# Estimates from a network trained on simulations for possibly hypothetical materials

We ran ML-DFT-r2SCAN on melt-quenched amorphous Ge0.26As0.17Te0.57 (remark: a learned potential made the glass) and found that its ε(0) is 24.
When SrBe2Zn2Pb2O7 (Cm) is calculated with ML-DFT-HSE06, the ion-clamped dielectric constant is 4.3.
When a-SiO2/a-HfO2 (Tm oxide layer) is calculated with ML-DFT-r2SCAN (remark: a learned potential made the glass; this method failed a lab check; the HfO2 is largely crystalline), the V_th shift is -0.24 V.
We ran ML-DFT-r2SCAN on a neutral V_F center in Cu3Os7F20 (Cc) (F-rich) and found that its formation energy is 3.7 eV.